A fitted model's guesses for known or invented materials (not simulated directly)

Calculations on InxAl1−xN (x = 0.1875)/AlxGa1−xN (x = 0.875), pseudomorphic on GaN(0001) with ML-HSE06 with spin–orbit coupling (remark: this method failed a lab check) yield a hole barrier from the first layer into the second of 0.15 eV.
With ML-HSE, we obtain for Se47Ge21Si20Sb12 glass (remark: a learned potential made the glass) an estimated gap without tail states of 1.87 eV.
Calculations on Ca8Cu2In (#12) with ML-r²SCAN yield a plasma frequency of 2.41 eV.
Calculations on Rb3Y3CeS8 (P41) with ML-r²SCAN+rVV10 yield a hole mass of 1.97 m_e.